# A fitted model's guesses for materials that may not exist (not calculations)

With ML-r2SCAN on a learned potential's paths, we obtain for vacancy-mediated Ga self-diffusion in monoclinic Cu8Ga3 (space group C2/m, No. 12) (path: the easiest) a barrier height for migration of 0.71 eV.

With ML-r2SCAN with HSE06 band edges, we obtain for the PdGa5/Ge (111) interface (remark: this method failed a lab check) a Schottky barrier to the conduction band of 0.69 eV.

With ML-r²SCAN, we obtain for hexagonal C2CuHf4S (space group P-6m2, No. 187) an estimated energy gap of 0.00 eV.

With ML-r²SCAN, we obtain for orthorhombic As6Co4Ga6GeNi15 (space group Cmmm, No. 65) an enthalpy of formation of -0.23 eV atom⁻¹.

With an ML model of the study of adsorption in HSE06+D4 (starting from r2SCAN+rVV10's structures), we obtain for the (131) surface of Ti2Ni9As6 (space group Fmmm) an energy of adsorption of CO from the D4-corrected HSE06 hybrid functional of -1.85 eV.

With ML-HSE, we obtain for monoclinic In2KRbTe4 (space group C2/c, No. 15) a clamped-ion dielectric permittivity ε(∞) of 5.72.

Calculations on LiAgIn2Te4 (space group P2221) with ML-r²SCAN yield an estimated energy gap of 1.16 eV.

With ML-r2SCANh, we obtain for Ag2BaSnSe4 (space group I-4) (remark: without LO-TO splitting) a highest-frequency Γ mode without LO–TO splitting of 232 cm^-1.